Machine-learning estimates, not calculations

crystal  space group  case  theory  remark  result
diamond cubic Si  -  Sc-on-Si substitution and one Sb atom in place of a host Si atom side by side  ML-predicted HSE06  -  binding energy of the complex formed via Sb_Si(+1) + Sc_Si(-1) → Sb_Si–Sc_Si(0) 0.7 eV
β-Ga2O3  -  Si_O-C_i pair  ML-estimated HSE06  shallow levels aren't counted  energy of the +1/0 transition above the valence band top 2.73 eV
AlN  P63mc  interstitial Mo diffusion, wurtzite, charge +3  ML-estimated HSE06  -  migration barrier 2.29 eV
bixbyite In2O3  Ia-3  Mo_In substitution next to Sb on the In site  estimated HSE06  -  binding energy of the complex formed via Mo_In(+1) + Sb_In(+2) → Mo_In–Sb_In(+3) -0.61 eV
hafnon, HfSiO4  -  nearest-neighbor pair of substitutional Na on the Si sublattice and a C_Hf substitution  estimated HSE06  -  binding energy (positive if they attract) (C_Hf(+1) + Na_Si(+2) → C_Hf–Na_Si(+3)) 1.78 eV
baddeleyite (ZrO2)  -  first-neighbour pair formed by the Fe-on-Zr substitution and Hf on the Zr sublattice  ML-estimated HSE06  -  binding energy evaluated at the conduction band's bottom 0.02 eV
CoSi2  -  Ag on Si moving with a neighbouring V_Si, fluorite-type  ML-predicted r2SCAN  -  migration barrier 1.9 eV
fluorite CaF2  -  extra O atom between lattice sites directly beside As on the Ca sublattice  ML-predicted HSE06  -  defect-pair binding energy for As_Ca(+2) + O_i(0) → As_Ca–O_i(+2) 0.8 eV